# Properties predicted by machine learning for materials that may not exist

Calculations on Pm-3m RbMnF3(100) on Pmc21 ScAlN2(100) [wurtzite (11-20)] with ML-r2SCAN+rVV10 with HSE06 band edges yield a valence offset (film less substrate) of -1.71 eV.
Calculations on K0.5Ag0.5Nb0.75Sb0.25O3/CaZrO3 on K0.5Ag0.5Nb0.75Sb0.25O3(001) with an ML model of a dielectric-dependent hybrid + SOC (remark: this method failed a lab check) yield a hole barrier from the first layer into the second of 0.51 eV.
Calculations on Ni9In2Sn [R3] with ML-r2SCAN meta-GGA yield a shear modulus of 65 GPa.
Calculations on SiO2/HfO2 (amorphous, oxide dipole layer with Ba/Ho = 50/50) with ML-r2SCAN meta-GGA (remark: a learned potential made the glass; this method failed a lab check; the HfO2 is largely crystalline) yield a threshold shift of -0.921 V.
With ML-r2SCAN+rVV10, we obtain for YF3 (010) on MoSe2 (0001) (remark: this method failed a lab check) a work of separation of 0.28 J/m².
With ML-r2SCAN with HSE06 band edges, we obtain for C replacing Sn in SrCaSn [Pnma] (in the growth limit that most favours this defect) (remark: further charges may be stable) a formation energy with Fermi level in mid gap of 2.44 eV.
Calculations on monolayer antimonene contacted by NiSi2 (111) with ML-r2SCAN+rVV10 yield a unrelaxed work of separation of 0.79 J/m².
With ML-r2SCAN meta-GGA, we obtain for La4Co4B4Sb3As [P4mm] a plasma frequency of 2.73 eV.
Calculations on Tl6ZnNiPb6Se11 [Cmm2] with ML-r2SCAN meta-GGA yield an electronic permittivity of 13.7.
Calculations on Ca2MgV2O8 [R3] with ML-r2SCAN meta-GGA yield a static permittivity of 13.3.
With ML-r2SCAN+rVV10 with HSE06 band edges, we obtain for F-43m InAs(110) on P63/mmc MoSe2(0001) a valence offset (film less substrate) of 0.23 eV.
With ML-r2SCAN+rVV10 with HSE06 band edges, we obtain for monolayer phosphorene on NbC(100) (remark: this method failed a lab check) an electron barrier of 0.17 eV.
With ML-r2SCAN+rVV10, we obtain for monolayer BiOBr on WSi2(110) a unrelaxed work of separation of 0.51 J/m².
With ML-r2SCAN+rVV10, we obtain for a-As31Sb19Te50 (remark: a learned potential made the glass) a formation energy of 0.07 eV/atom.
Calculations on SrZr0.25Hf0.75O3/LaAl0.5Sc0.5O3 on CaSn0.25Ti0.75O3(001) with an ML model of a dielectric-dependent hybrid + SOC (remark: this method failed a lab check) yield a hole barrier from the first layer into the second of -0.38 eV.
With ML-r2SCAN+rVV10, we obtain for Na3Bi2ScSe6 [R3m] a bulk modulus of 43.4 GPa.
Calculations on amorphous Co30B34Fe33Ta3 with ML-r2SCAN meta-GGA (remark: a learned potential made the glass) yield a density of 8.01 g/cm³.
With ML-r2SCAN meta-GGA, we obtain for a (201)-oriented surface of Tm5Co5Sn3Ge2 [Cm] an adsorption energy of N by r2SCAN of -1.48 eV.
Calculations on a (10-11)-oriented surface of LaBi7Sc8O24 [R3] with ML-r2SCAN meta-GGA yield a surface energy of 1.04 J/m².
Calculations on a-Ge12As42Se46 with ML-r2SCAN meta-GGA (remark: a learned potential made the glass) yield a static dielectric constant of 11.0.
With ML-r2SCAN+rVV10 with HSE06 band edges, we obtain for Pr2O2Se (0001) on top of cubic LaAlO3 (110) (remark: 4f levels left out) a valence offset (film less substrate) of 1.90 eV.
Calculations on Pm-3m SmRh(100) on I-42d MgGeP2(001) with ML-r2SCAN+rVV10 with HSE06 band edges (remark: this method failed a lab check; 4f levels left out) yield an electron barrier of 0.92 eV.
With ML-r2SCAN+rVV10, we obtain for a-(Bi2O3)0.235(TeO2)0.383(PbO)0.383 (remark: a learned potential made the glass) a Young's modulus of 32.5 GPa.
With ML-r2SCAN+rVV10, we obtain for NbC (001) covered by Tl (0001) (remark: this method failed a lab check) a work of separation of 1.01 J/m².